crystal; space group; system; theory; valence band maximum below the vacuum level [eV]
BrO(0 0 1); P2_1/c, monoclinic; from the bulk band edges; ML-HSE06; 7.53
InWO4(0 0 1); P2_1/c, monoclinic; from the bulk band edges; ML-r2SCAN+U; 5.24
SnGeS3(0 0 1); Pnma, orthorhombic; from the bulk band edges; ML-r²SCAN; 5.60
AgCoF5(1 1 -2); C2/m, monoclinic; from the bulk band edges; ML-r2SCAN+U; 8.50
Ba3ScAl3MoN8(1 1 0); C2/c, monoclinic; from the bulk band edges; ML-HSE06; 3.36
Cs2TaSBr5(0 0 1); I4mm, tetragonal; from the bulk band edges; ML-HSE06; 6.26
LiGa4S3O12F7(0 0 1); C2/c, monoclinic; from the bulk band edges; ML-HSE06; 10.30
antifluorite Ca2Si(3 3 1); -; from the bulk band edges; ML-HSE06; 3.44
MgS2(1 0 1); Pnnm, orthorhombic; from the bulk band edges; ML-r²SCAN; 5.70
MgRu2Se5(0 1 0); Pmn2_1, orthorhombic; from the bulk band edges; ML-HSE06; 5.33
SnCl4·3H2O(1 0 0); P2_1/c, monoclinic; from the bulk band edges; ML-HSE06; 8.28
Rb2TlGaS4; I-42m; (001) surface, from the bulk band edges; ML-r2SCAN+rVV10; 4.08
MgZn2Si2As2O12; P63/mmc; (11-20) surface, from the bulk band edges; ML-r²SCAN; 8.15
Al2SiTe(1 1 0); I-42d, tetragonal; from the bulk band edges; ML-HSE06; 5.31
Ca7Zr3NpSn3O22(0 1 1); Pnnm, orthorhombic; from the bulk band edges; ML-r²SCAN; 5.39
Ga2SnTe(1 0 1); I-42d, tetragonal; from the bulk band edges; ML-r2SCAN+rVV10; 4.54